According to ML-r2SCAN meta-GGA, tetragonal MoNbTa2 in P4/mmm, tetragonal has a reflectance at a wavelength of 633 nm of 52.6 %. At the ML-r2SCAN meta-GGA level, monoclinic ZnCu4Mn in C2/m, monoclinic shows an elastic constant C13 of 82 GPa. At the ML-r2SCAN meta-GGA level, orthorhombic Ru4Zn2AlLi8 in Pma2, orthorhombic shows a reflectance at a wavelength of 633 nm of 59.6 %. According to ML-r2SCAN meta-GGA, monoclinic Al2MgBa2 in C2/m, monoclinic has an elastic constant C33 of 44 GPa. According to ML-r2SCAN, of the electrons alone, at long wavelengths, triclinic Zn16Ce8Si7GeN16O24 in P-1, triclinic has a real part of the refractive index of 2.38. At the ML-r2SCAN meta-GGA level, rhombohedral Y4Si2MgGa in R-3m, rhombohedral shows an Im ε_inter at ħω = 1.25 eV of 23.0. At the ML-r2SCAN+rVV10 level, monoclinic C20H14Cl2 in P2_1/c, monoclinic shows a predicted direct band gap of 2.31 eV. According to ML-r2SCAN shifted to the HSE06 gap, hexagonal Yb3WO9B in P6_3, hexagonal has a refractive index at 589 nm of 1.93. According to ML-r2SCAN+rVV10, monoclinic KGeISn2 in P2_1/m, monoclinic has a predicted direct band gap of 0.47 eV. According to ML-r2SCAN+rVV10, rhombohedral IrPtTe6 in R-3, rhombohedral has an atomization energy per atom of 3.78 eV per atom. According to ML-r2SCAN meta-GGA, YMgHf2Si2 in P-3m1 has a compressional wave velocity of 4.96 km s⁻¹. According to ML-r2SCAN meta-GGA, cubic La4Ca3Ba3O12 in P2_13, cubic (at 300 K) has a τ_median of heat-conducting phonons of 6.3 ps.